# Approximate values from a learned model for possibly hypothetical materials (not simulated directly)

TiGeO₄ [Cmmm, no. 65], substitutional Al on the Ti site; an ML model of the study of a defect (r2SCAN, against HSE06's band edges) (remark: further charges may be stable); mid-gap defect formation energy in the most favourable chemical-potential limit: 0.43 eV
RhP₂ [P2₁/c, no. 14], substitutional C on the P site; ML-r2SCAN with HSE06 band edges (remark: further charges may be stable); charge-state transition level (0/-1) referenced to the VBM: 0.04 eV